## Pt(111)/CaPtO3(001) stack
ML-r²SCAN+rVV10 with HSE06 band edges results
remark: this method failed a lab check
electron barrier: 1.87 eV

## Cmcm ScGe(001) on F-43m CdS(110)
ML-r²SCAN+rVV10 with HSE06 band edges results
remark: this method failed a lab check
electron barrier: 0.02 eV

## TiSi(110)/K2Te(111) stack, lattice match 2
ML-r²SCAN+rVV10 with HSE06 band edges results
remark: this method failed a lab check
electron barrier: 0.73 eV

## Na(100)/As2Te3(100) stack
ML-r²SCAN+rVV10 with HSE06 band edges results
remark: this method failed a lab check
electron barrier: 0.00 eV

## Ta2C(10-10)/Si(110) stack
ML-r²SCAN+rVV10 with HSE06 band edges results
remark: this method failed a lab check
electron barrier: 0.55 eV

## R-3m SrSn2As2(0001) on C2/c Ba2ZnO3(001), fit 2
ML-r²SCAN+rVV10 with HSE06 band edges results
remark: this method failed a lab check
electron barrier: 1.41 eV

## NbRh3(100)/CaCl2(100) stack
ML-r²SCAN+rVV10 with HSE06 band edges results
remark: this method failed a lab check
electron barrier: 2.88 eV

## Sn(110)/TiS3(001) stack
ML-r²SCAN+rVV10 with HSE06 band edges results
remark: this method failed a lab check
electron barrier: 0.31 eV

## Hf2Te(001)/PdP2O6(010) stack
ML-r²SCAN+rVV10 with HSE06 band edges results
remark: this method failed a lab check
electron barrier: 1.92 eV

## HfRu(110)/BAs(111)B stack, lattice match 2
ML-r²SCAN+rVV10 with HSE06 band edges results
remark: this method failed a lab check
electron barrier: 1.23 eV

## CoSi(111)/SrCN2(11-20) stack, lattice match 3
ML-r²SCAN+rVV10 with HSE06 band edges results
remark: this method failed a lab check
electron barrier: 2.00 eV

## YSb(100)/BAs(100) stack
ML-r²SCAN+rVV10 with HSE06 band edges results
remark: this method failed a lab check
electron barrier: 1.47 eV

## PtSb(10-11)/NaH(100) stack, lattice match 2
ML-r²SCAN+rVV10 with HSE06 band edges results
remark: this method failed a lab check
electron barrier: 2.22 eV

## TmTl(111)/La2Hf2O7(110) stack
ML-r²SCAN+rVV10 with HSE06 band edges results
remark: this method failed a lab check; 4f levels left out
electron barrier: 1.23 eV

## IrO2(100)/LiO(11-20) stack
ML-r²SCAN+rVV10 with HSE06 band edges results
remark: this method failed a lab check
electron barrier: 2.07 eV

## MoC(11-20)/rhombohedral Al2O3(01-12) stack, lattice match 3
ML-r²SCAN+rVV10 with HSE06 band edges results
remark: this method failed a lab check
electron barrier: 3.86 eV

## Mo2C(010)/NaHF2(01-12) stack
ML-r²SCAN+rVV10 with HSE06 band edges results
remark: this method failed a lab check
electron barrier: 2.28 eV

## ZrSiS(001)/SiGe(110) stack
ML-r²SCAN+rVV10 with HSE06 band edges results
remark: this method failed a lab check
electron barrier: 0.71 eV

## ZrH2(101)/Ba2ZrS4(001) stack
ML-r²SCAN+rVV10 with HSE06 band edges results
remark: this method failed a lab check
electron barrier: -0.83 eV

## Hf3Si2(111)/Ba3V2O8(01-12) stack, lattice match 3
ML-r²SCAN+rVV10 with HSE06 band edges results
remark: this method failed a lab check
electron barrier: 0.78 eV

## Fm-3m TbAs(100) on P4/nmm LaCuOSe(102)
ML-r²SCAN+rVV10 with HSE06 band edges results
remark: this method failed a lab check; 4f levels left out
electron barrier: 1.64 eV

## Fm-3m Pd(100) on I-42d CdGeAs2(101)
ML-r²SCAN+rVV10 with HSE06 band edges results
remark: this method failed a lab check
electron barrier: 0.26 eV

## Ti2GaC(0001)/Bi2Te2Se(0001) stack
ML-r²SCAN+rVV10 with HSE06 band edges results
remark: this method failed a lab check
electron barrier: -0.74 eV

## Mo2N(100)/La2SiO5(10-1) stack
ML-r²SCAN+rVV10 with HSE06 band edges results
remark: this method failed a lab check
electron barrier: 2.18 eV

## Pt2Si(112)/ThOS(001) stack
ML-r²SCAN+rVV10 with HSE06 band edges results
remark: this method failed a lab check
electron barrier: -0.11 eV

## AuZn(110)/cubic C(111) stack
ML-r²SCAN+rVV10 with HSE06 band edges results
remark: this method failed a lab check
electron barrier: 4.38 eV

## Au(111)/Sc2O3(100) stack
ML-r²SCAN+rVV10 with HSE06 band edges results
remark: this method failed a lab check
electron barrier: 2.97 eV

## Rh(100)/LaCuO2(01-12) stack
ML-r²SCAN+rVV10 with HSE06 band edges results
remark: this method failed a lab check
electron barrier: 1.91 eV

## NbSi2(10-10)/Ba2ZrS4(001) stack
ML-r²SCAN+rVV10 with HSE06 band edges results
remark: this method failed a lab check
electron barrier: -0.65 eV

## Ti5Si4(001)/Al6Ge5(10-11) stack
ML-r²SCAN+rVV10 with HSE06 band edges results
remark: this method failed a lab check
electron barrier: 0.53 eV

## I41/amd YSi2(001) on P42/mbc PdSe(001)
ML-r²SCAN+rVV10 with HSE06 band edges results
remark: this method failed a lab check
electron barrier: 0.15 eV

## Fm-3m Cu(111) on C2/m AlNbO4(001)
ML-r²SCAN+rVV10 with HSE06 band edges results
remark: this method failed a lab check
electron barrier: 0.79 eV